Rough figures, taken from calculations and perturbed at random

* 4H-SiC (P63mc), complex of a F atom occupying a C site and a P atom occupying a Si site: approximate HSE06 binding energy (positive if they attract) (between neutral defects) 2.04 eV
* monoclinic HfO2 (P21/c), Si substituting for Hf paired with an O vacancy: approximate HSE06 E(-1/-2) − E_VBM 4.42 eV